SrMoC₂ (space group Pnma), neutral point defect Va_Mo, in the molybdenum-rich limit by ML-r2SCAN => formation enthalpy 3.63 eV